Rough figures, taken from calculations and perturbed at random

With approximate HSE06, we obtain for the calcium-sulfur pair (Ca_Hf–S_O) in monoclinic hafnium oxide (remark: Ca_Hf–S_O(+4) may not be converged; the host may rearrange around Ca_Hf(0)) a pairing energy (energy cost of separating the pair) for Ca_Hf[0] + S_O[4+] -> (Ca_Hf-S_O)[4+] of 3.52 eV.
With approximate HSE06, we obtain for the tantalum-yttrium pair (Ta_Hf–Y_Hf) in ordered Hf0.5Zr0.5O2 [Pc, #7] (alloy with ordered site occupancy) (remark: some electrons of Ta_Hf–Y_Hf(-5) may be the host's own; Ta_Hf–Y_Hf(-5) may not be converged; some electrons of Ta_Hf(-4) may be the host's own) a pairing energy (energy cost of separating the pair) for Ta_Hf[4-] + Y_Hf[1-] -> (Ta_Hf-Y_Hf)[5-] of -0.44 eV.
With approximate HSE06, we obtain for the calcium-iron pair (Ca_Ga–Fe_Ga) in beta-gallium oxide [C2/m, #12] a pairing energy (energy cost of separating the pair) for neutral pair from neutral constituents of 0.04 eV.
With approximate HSE06, we obtain for the aluminum-arsenic pair (Al_C–As_C) in diamond (carbon) a pairing energy (energy cost of separating the pair) for neutral pair from neutral constituents of 3.84 eV.
Calculations on the oxygen-fluorine pair (O_N–F_i) in α-gallium nitride with approximate HSE06 (remark: O_N–F_i(+2) can rearrange into a lower defect; F_i can rearrange into a lower defect) yield a pairing energy (energy cost of separating the pair) for EF at the VBM of -0.43 eV.
Calculations on N on O's site next to N on O's site in Si2N2O [Cmc21] with approximate HSE06 yield a pairing energy (energy cost of separating the pair) for EF at the VBM of 2.2 eV.
With approximate HSE06, we obtain for the carbon-iron pair (C_Si–Fe_i) in c-silicon a pairing energy (energy cost of separating the pair) for C_Si[0] + Fe_i[1+] -> (C_Si-Fe_i)[1+] of 0.15 eV.
With approximate HSE06, we obtain for the silicon-titanium pair (Si_N–Ti_Si) in β-silicon nitride [P63/m, #176] a pairing energy (energy cost of separating the pair) for Si_N[1-] + Ti_Si[1-] -> (Si_N-Ti_Si)[2-] of 0.18 eV.
With approximate HSE06, we obtain for the hafnium-vacancy pair (Hf_Zr–Vac_Zr) in monoclinic zirconia (remark: the host may rearrange around Hf_Zr–v_Zr(0); Hf_Zr–v_Zr can rearrange into a lower defect; the host may rearrange around v_Zr(0); v_Zr can rearrange into a lower defect) a pairing energy (energy cost of separating the pair) for Hf_Zr[0] + Vac_Zr[0] -> (Hf_Zr-Vac_Zr)[0] of 0.01 eV.
With approximate HSE06, we obtain for the calcium-vacancy pair (Ca_Al–Vac_Al) in wurtzite aluminum nitride [P63mc, #186] (remark: Ca_Al–v_Al can rearrange into a lower defect; v_Al can rearrange into a lower defect) a pairing energy (energy cost of separating the pair) for EF at midgap of -0.25 eV.
With approximate HSE06, we obtain for N on C's site next to O on C's site in 4H-SiC [P63mc] a pairing energy (energy cost of separating the pair) for N_C[1+] + O_C[2+] -> (N_C-O_C)[3+] of -0.98 eV.
Calculations on the germanium-germanium pair (Ge_Y–Ge_Y) in cubic yttrium oxide with approximate HSE06 yield a pairing energy (energy cost of separating the pair) for Ge_Y[1+] + Ge_Y[1+] -> (Ge_Y-Ge_Y)[2+] of 0.5 eV.
Calculations on the lanthanum-vacancy pair (La_Ca–Vac_Ca) in calcium fluoride [Fm-3m, #225] with approximate HSE06 (remark: the host may rearrange around La_Ca–v_Ca(+1); the host may rearrange around v_Ca(0)) yield a pairing energy (energy cost of separating the pair) for La_Ca[1+] + Vac_Ca[0] -> (La_Ca-Vac_Ca)[1+] of 0.6 eV.
With approximate HSE06, we obtain for the cadmium-cadmium pair (Cd_In–Cd_In) in zinc-blende indium phosphide [F-43m, #216] (remark: the host may rearrange around Cd_In–Cd_In(+1)) a pairing energy (energy cost of separating the pair) for EF at the VBM of 0.28 eV.
With approximate HSE06, we obtain for Mg on Al's site next to Zr on Al's site in alpha-Al2O3 [R-3c] a pairing energy (energy cost of separating the pair) for Mg_Al[0] + Zr_Al[1+] -> (Mg_Al-Zr_Al)[1+] of 0.08 eV.
Calculations on the sulfur-zirconium pair (S_O–Zr_Si) in α-quartz silica [P3221, #154] with approximate HSE06 (remark: the host may rearrange around S_O–Zr_Si(+2); S_O(+2) may not be converged; the host may rearrange around S_O(+2)) yield a pairing energy (energy cost of separating the pair) for S_O[2+] + Zr_Si[0] -> (S_O-Zr_Si)[2+] of 1.95 eV.
With approximate HSE06, we obtain for the boron-phosphorus pair (B_Si–P_Si) in hafnon (hafnium silicate) a pairing energy (energy cost of separating the pair) for B_Si[1-] + P_Si[1+] -> (B_Si-P_Si)[0] of 0.05 eV.
Calculations on P on Te's site next to P on Te's site in ZnTe [F-43m] with approximate HSE06 yield a pairing energy (energy cost of separating the pair) for P_Te[1-] + P_Te[1-] -> (P_Te-P_Te)[2-] of 0.3 eV.
Calculations on the aluminum-vacancy pair (Al_B–Vac_N) in h-boron nitride [P63/mmc, #194] with approximate HSE06 yield a pairing energy (energy cost of separating the pair) for EF at the VBM of 2.4 eV.
With approximate HSE06, we obtain for Zn on Ga's site next to interstitial H in InGaZnO4 [P2/m] (an ordered alloy) a pairing energy (energy cost of separating the pair) for Zn_Ga[0] + H_i[1+] -> (Zn_Ga-H_i)[1+] of 0.09 eV.
With approximate HSE06, we obtain for the indium-vacancy pair (In_Sn–Vac_O) in cassiterite (tin dioxide) a pairing energy (energy cost of separating the pair) for In_Sn[1-] + Vac_O[2+] -> (In_Sn-Vac_O)[1+] of 0.85 eV.